Estimated by a model fitted to DFT

crystal & theory & separation work [J/m^2] \\
\hline
WSi$_2$(101) on top of TbAs(100) & ML-predicted r²SCAN+rVV10 & 1.7 \\